Calculated results with some random noise added

crystal & case & theory & +1/0 thermodynamic level (from VBM) [eV] \\
\hline
alpha-quartz SiO2 & N in place of one O atom beside Ge at a Si site & approximate HSE06 & 0.48 \\